Estimated by a model fitted to DFT

estimated HSE06 run on bulk 2H-MoS2, lutetium atom occupying a molybdenum site paired with an extra, interstitial nitrogen atom (remark: shallow levels aren't counted) finished: E(0/-1) − E_VBM = 1.12 eV
ML-HSE06 run on wurtzite AlN, scandium at an aluminum site paired with yttrium replacing an aluminum atom finished: defect-pair binding energy for Sc_Al(0) + Y_Al(0) + e⁻ → Sc_Al–Y_Al(-1) = 0.06 eV